compound; space group; method; r2SCAN electronic dielectric constant
Sn3TaBa3Cs7Se15; P21/c; ML-DFT-r2SCAN; 4.62